Rough figures, taken from calculations and perturbed at random.

For Bi₄Te₃(101̄1) on a LaOCl(001) substrate, we find the approximate r²SCAN+rVV10 work of separation per unit area to be 0.31 J/m2.
In approximate r²SCAN+rVV10, the work of separation per unit area associated with ScVO₄(110) on a Cu₃AsS₄(110) substrate is about 0.23 J/m2.
Turning to Fm-3m PbSe(100) on P-4m2 InGaSb2(100) [zincblende (110)], the approximate r²SCAN+rVV10 work of separation per unit area amounts to 0.25 J/m2.
In approximate r²SCAN+rVV10, the work of separation per unit area associated with NiO(100) on a cubic C(100) substrate is about 2.24 J/m2.
As for BaS(100) on a CaO₂H₂(0001) substrate, the work of separation per unit area with approximate r²SCAN+rVV10 comes out at about 0.53 J/m2.
For the work of separation per unit area of IrSi(011) on a Tl(101̄0) substrate, approximate r²SCAN+rVV10 yields 1.53 J/m2.
